non-crystalline lanthanum-palladium-titanium-nitrogen (52 at.% La, 26 at.% Pd, 12 at.% Ti and 10 at.% N) by ML-r2SCAN (remark: a learned potential made the glass; the modulus is about 15% above a fully relaxed glass's) => Young's modulus E 40.4 GPa
Th3As5S (C2/m), (001) surface by an ML model of the study of adsorption in HSE06 (starting from r2SCAN's structures) => HSE06 adsorption energy of H -0.09 eV
tetragonal Zr<sub>2</sub>RhIn<sub>8</sub> (P4/mmm), neutral Zr-site vacancy (VZr), Zr-rich by ML-r2SCAN => defect formation enthalpy ΔH<sub>f</sub> 0.96 eV
monoclinic LaCuTeS (P2<sub>1</sub>/c), N substituting for S (NS), in the growth that favours it most by ML-r2SCAN with HSE06 band edges (remark: further charges may be stable) => ΔH<sub>f</sub> (E<sub>F</sub> = E<sub>VBM</sub> + E<sub>g</sub>/2) 2.25 eV